Machine-learning estimates, not calculations

Formula	Space group	Case	Functional	Result
tetragonal SrTiO3	-	Be_Sr-Li_Sr pair	surrogate HSE06	reaction energy gain for Be_Sr(+1) + Li_Sr(0) → Be_Sr–Li_Sr(+1) 0.21 eV
C	Fd-3m	complex of S in place of one C atom and interstitial Cr	ML-estimated HSE06	binding energy (positive if they attract) (S_C(0) + Cr_i(-1) → S_C–Cr_i(-1)) 3.34 eV
cubic Sc2O3	-	N_O substitutional defect paired with the Y_Sc substitutional defect at nearest-neighbour distance	ML-estimated HSE06	binding energy of the pair in charge state 0 0.04 eV
2H-WSe2	-	C_i-Mn_i pair	ML-predicted HSE06	binding energy (positive if they attract) (between neutral defects) 1.65 eV